A fitted model's guesses for real and hypothetical materials (not simulated directly)

[ML-r²SCAN+rVV10] ZnI2 homobilayer (remark: this method failed a lab check): separation energy per unit area = 0.189 J m⁻²
[ML-r²SCAN+rVV10] Cd(OH)2 homobilayer (remark: this method failed a lab check): separation energy per unit area = 0.549 J m⁻²